ML estimates for real and hypothetical materials (not first-principles results):

Ta4AlC3(0001)/Bi2Al4O9(100) interface by ML-r2SCAN+rVV10 with HSE06 band edges (remark: this method failed a lab check) -> barrier height ΦBn 2.26 eV
Fm-3m TiC(100) on Pnma Sr2Ge(001) by ML-r2SCAN+rVV10 with HSE06 band edges (remark: this method failed a lab check) -> barrier height ΦBn 0.63 eV
Mo2GaC(0001)/SnSe(100) [Pnma] interface by ML-r2SCAN+rVV10 with HSE06 band edges (remark: this method failed a lab check) -> barrier height ΦBn 0.00 eV
Ta2Ni(110)/LaYO3(100) interface by ML-r2SCAN+rVV10 with HSE06 band edges (remark: this method failed a lab check) -> barrier height ΦBn 2.05 eV
Au(110)/CaCN2(01-12) interface by ML-r2SCAN+rVV10 with HSE06 band edges (remark: this method failed a lab check) -> barrier height ΦBn 3.15 eV
Pm-3m TbMg(111) on P-3m1 Mg3Sb2(0001) by ML-r2SCAN+rVV10 with HSE06 band edges (remark: this method failed a lab check; 4f levels left out) -> barrier height ΦBn -0.09 eV
Mo3Ge(110)/cubic CdSe(110) interface by ML-r2SCAN+rVV10 with HSE06 band edges (remark: this method failed a lab check) -> barrier height ΦBn -0.20 eV
Au(100)/GdVO4(100) interface by ML-r2SCAN+rVV10 with HSE06 band edges (remark: this method failed a lab check; 4f levels left out) -> barrier height ΦBn 0.74 eV
Zr3AlN(001)/In2O3(110) interface by ML-r2SCAN+rVV10 with HSE06 band edges (remark: this method failed a lab check) -> barrier height ΦBn -0.57 eV
Ti(10-11)/Ag2BaSnSe4(010) interface by ML-r2SCAN+rVV10 with HSE06 band edges (remark: this method failed a lab check) -> barrier height ΦBn 0.57 eV
TiC(100)/LaBO3(011) interface by ML-r2SCAN+rVV10 with HSE06 band edges (remark: this method failed a lab check) -> barrier height ΦBn 3.92 eV
LuMg(100)/BaHCl(001) interface by ML-r2SCAN+rVV10 with HSE06 band edges (remark: this method failed a lab check) -> barrier height ΦBn 0.47 eV
WN(10-12)/Cu3NbSe4(100) interface by ML-r2SCAN+rVV10 with HSE06 band edges (remark: this method failed a lab check) -> barrier height ΦBn 0.93 eV
R-3c Ni3C(01-12) on P4/nmm BiOF(001) by ML-r2SCAN+rVV10 with HSE06 band edges (remark: this method failed a lab check) -> barrier height ΦBn 0.69 eV
Cd(10-10)/CuAlTe2(001) interface by ML-r2SCAN+rVV10 with HSE06 band edges (remark: this method failed a lab check) -> barrier height ΦBn 1.40 eV
Ta(110)/Li3TaO4(001) interface by ML-r2SCAN+rVV10 with HSE06 band edges (remark: this method failed a lab check) -> barrier height ΦBn 1.71 eV
AuSn(0001)/ZnAl2O4(111) interface by ML-r2SCAN+rVV10 with HSE06 band edges (remark: this method failed a lab check) -> barrier height ΦBn 2.81 eV
LaPb3(100)/PbS(110) interface by ML-r2SCAN+rVV10 with HSE06 band edges (remark: this method failed a lab check) -> barrier height ΦBn -0.38 eV
Ti2AlN(0001)/AlPO4(0001) interface by ML-r2SCAN+rVV10 with HSE06 band edges (remark: this method failed a lab check) -> barrier height ΦBn 2.14 eV
P63/mmc Mg(0001) on Pnma LaBO3(101) by ML-r2SCAN+rVV10 with HSE06 band edges (remark: this method failed a lab check) -> barrier height ΦBn 2.06 eV
P42/nmc Nb4O5(100) on F-43m InAs(110) by ML-r2SCAN+rVV10 with HSE06 band edges (remark: this method failed a lab check) -> barrier height ΦBn -0.43 eV
Rh(100)/BaSnO3(110) interface by ML-r2SCAN+rVV10 with HSE06 band edges (remark: this method failed a lab check) -> barrier height ΦBn -0.23 eV
Pr(0001)/Si(111) interface, lattice match 2 by ML-r2SCAN+rVV10 with HSE06 band edges (remark: this method failed a lab check; 4f levels left out) -> barrier height ΦBn 0.37 eV
NiB(010)/TiO2(100) [P4_2/mnm] interface by ML-r2SCAN+rVV10 with HSE06 band edges (remark: this method failed a lab check) -> barrier height ΦBn 0.51 eV